# Neural-network predictions (not calculations)

amorphous Al1O1.09N0.27 on Si was studied in ML-r2SCAN with hybrid band edges (remark: a learned potential made the glass; this method failed a lab check), where its electron barrier equals 1.3 eV.